Estimates for ideal, clean interfaces

P63/mcm Hf5Si3(10-10) on Fm-3m TbAs(100)
functional: surrogate r²SCAN+rVV10
work of interfacial separation: 2.36 J m⁻²

Pm-3m TiRu(111) on Cmce CoGe2(201)
functional: surrogate r²SCAN+rVV10
work of interfacial separation: 3.86 J m⁻²

Pbcn CaNb2O6 (100) deposited on R-3m RbDyO2 (0001)
functional: surrogate r²SCAN+rVV10
work of interfacial separation: 1.11 J m⁻²

P-62m TaN (10-11) deposited on R-3c Ti2O3 (01-12)
functional: surrogate r²SCAN+rVV10
work of interfacial separation: 2.2 J m⁻²

Pm-3m LuPd (110) deposited on I222 Ag2BaSnS4 (001)
functional: surrogate r²SCAN+rVV10
remark: this method failed a lab check: work of separation
work of interfacial separation: 1.92 J m⁻²

Pmmn Cu3Al(100) on R-3 MnTiO3(0001)
functional: surrogate r²SCAN+rVV10
remark: this method failed a lab check: work of separation
work of interfacial separation: 1.24 J m⁻²

Pm-3m PrMg (110) deposited on Fm-3m Rb2O (110)
functional: surrogate r²SCAN+rVV10
remark: this method failed a lab check: work of separation
work of interfacial separation: 1.07 J m⁻²

I4/mmm Y2BiO2 (001) deposited on Pnma CaSnO3 (010)
functional: surrogate r²SCAN+rVV10
remark: this method failed a lab check: work of separation
work of interfacial separation: 3.28 J m⁻²

P21/c NdSe2 (100) deposited on Pna21 BiInO3 (110)
functional: surrogate r²SCAN+rVV10
work of interfacial separation: 0.76 J m⁻²

Fm-3m Cu (100) deposited on Fm-3m RbF (100)
functional: surrogate r²SCAN+rVV10
remark: this method failed a lab check: work of separation
work of interfacial separation: 0.36 J m⁻²

P4/mbm Ta3B2 (110) deposited on Fm-3m Rh (100)
functional: surrogate r²SCAN+rVV10
work of interfacial separation: 6.3 J m⁻²

Fm-3m PtIn2 (110) deposited on P63/mmc La (0001)
functional: surrogate r²SCAN+rVV10
work of interfacial separation: 2.46 J m⁻²

Cmc21 Si2N2O(100) on Pnma LaInO3(110)
functional: surrogate r²SCAN+rVV10
work of interfacial separation: 2.5 J m⁻²

P6/mmm TaB2 (10-11) deposited on Pm-3m MgPd (111)
functional: surrogate r²SCAN+rVV10
work of interfacial separation: 2.68 J m⁻²

Pm-3m NiAl (110) deposited on Pm-3m TiIr3 (110)
functional: surrogate r²SCAN+rVV10
work of interfacial separation: 4.84 J m⁻²

P63/mcm Zr5Ge3 (10-10) deposited on Pnma LaScO3 (100)
functional: surrogate r²SCAN+rVV10
remark: this method failed a lab check: work of separation
work of interfacial separation: 2.29 J m⁻²